Estimates, from a fitted model

# ML-estimated thermal conductivity k [W/(m K)]; ML-estimated melting point T_m [K]; ML-estimated Debye temperature [kelvin]
intermetallic ZrIrAl, 12.2 2105 270
vanadium cobalt arsenide VCoAs, 5.8 1507 430
strontium vanadium cadmium antimonide Sr2V4CdSb5, 1.93 1430 210
gallium nickel copper oxide Ga2Ni0.6Cu0.4O4, 4.63 1763 510
calcium gallium antimonide Ca3GaSb3, 1.48 1355 250
Ga0.95In0.05N, 47.0 2139 610
niobium bismuth sulfide Nb7BiS19, 1.50 1339 260
AlAg3H3F9, 0.82 586 260